- KTa0.5Sb0.5O3/KTaO3 on KTa0.25Sb0.75O3(001): an ML model of a dielectric-dependent hybrid with spin–orbit coupling (remark: this method failed a lab check) electron barrier from the first layer into the second -1.02 eV
- TbDyC4 in C2/m, neutral Dy vacancy, Dy-rich: ML-DFT (r2SCAN) formation energy 4.54 eV
- SrGd2Si2O8 in #166: ML-DFT (r2SCAN) electronic permittivity 3.57
- BaF2(110)/Hf5Ge3(0001) interface: ML-r2SCAN+rVV10 (remark: this method failed a lab check) work of separation 1.39 J/m²
- a-Si0.45Hf0.34Al0.21O1.9: ML-r2SCAN+rVV10 (remark: a learned potential made the glass) formation energy -3.24 eV/atom
- Cs6Ca2Zn3Cd3F22 in #225: ML-DFT (r2SCAN) estimated band gap 4.85 eV
- niobium oxytrifluoride (NbOF3) in #14, (110) surface, from the bulk band edges: ML-r2SCAN+rVV10 ionization energy 10.32 eV
- a-Nb0.32Hf0.32Zr0.25B0.11O2.1: ML-r2SCAN with HSE06's shift (remark: a learned potential made the glass; this method failed a lab check) estimated Tauc gap 4.39 eV
- NiTi7O16(112) surface in #115: ML-DFT (r2SCAN) surface energy 0.92 J/m2
- Mg3MnAu12 in #123: ML-DFT (r2SCAN) phonon-limited resistivity at 300 K 8.1 μΩ cm
- Na(110)/MgF2(101): ML-r2SCAN+rVV10 with HSE06 band edges electron barrier 1.58 eV
- P-3m1 MgI2(0001) on R-3m NaScO2(0001): ML-r2SCAN+rVV10 (remark: this method failed a lab check) work of separation 0.22 J/m²
- Sr2Si(100)/Be2C(111) interface: ML-r2SCAN+rVV10 (remark: this method failed a lab check) work of separation 0.65 J/m²
- a-Si0.46La0.43Ti0.11O1.78: ML-hybrid DFT (HSE06) (remark: a learned potential made the glass) estimated gap with tail states 4.98 eV
- Pb3O4(100) grown on orthorhombic BaTiO3(010): ML-r2SCAN+rVV10 with HSE06 band edges valence offset (film less substrate) 0.77 eV
- CaAg4Al8Si in #99: ML-DFT (r2SCAN) bulk modulus 85 GPa
- a-Sb0.11Te0.13Se0.76: ML-r2SCAN with HSE06's shift (remark: a learned potential made the glass; this method failed a lab check) estimated Tauc gap 1.04 eV
- a-Si0.51Ti0.49O2: ML-DFT (r2SCAN) (remark: a learned potential made the glass) formation energy -2.94 eV/atom
- a-Fe0.58Y0.24Co0.18: ML-DFT (r2SCAN) (remark: a learned potential made the glass) density 6.53 g/cm³
- TiWO4 in #7: ML-r2SCAN+U bulk modulus 231 GPa
- Ibam Ba2ZnBi2(010) on F-43m ZnTe(110): ML-r2SCAN+rVV10 with HSE06 band edges valence offset (film less substrate) 1.29 eV
- SrTiCd5(112) surface in #123: ML-DFT (r2SCAN) surface energy 0.75 J/m2
- a-InGaSnOx (In:Ga:Sn = 92:4:4): ML-DFT (r2SCAN) (remark: a learned potential made the glass) static dielectric constant 15.9
- In0.25Al0.1875Ga0.5625As/Al0.5Ga0.5As0.5P0.5 heterojunction on InP(001): ML-HSE06 with spin–orbit coupling (remark: this method failed a lab check) electron barrier from the first layer into the second 0.25 eV
- CsKSrSnO3 in #14: ML-r2SCAN+U shear modulus 16.3 GPa
- PdCoO2/CdSe(0001): ML-DFT (r2SCAN) interface energy -1.10 J/m²
- AgGa5Te8 in #5, temp. 300 K: ML-r2SCAN+rVV10 isotopically pure lattice thermal conductivity 2.74 W/(m K)
- Ca(001)/GaPO4(01−12): ML-r2SCAN+rVV10 (remark: this method failed a lab check) work of separation 2.49 J/m²
- In0.6875Ga0.3125As/In0.25Al0.4375Ga0.3125Sb heterojunction on GaSb(001): ML-HSE06 with spin–orbit coupling (remark: this method failed a lab check) hole barrier from the first layer into the second -0.39 eV
- amorphous Ga45Zn28In27 oxide: ML-r2SCAN+rVV10 (remark: a learned potential made the glass) Young's modulus 104 GPa
- YSc5 in P-62m: ML-DFT (r2SCAN) estimated band gap 0.00 eV
- AgAuF6 in #148: ML-DFT (r2SCAN) estimated band gap 0.63 eV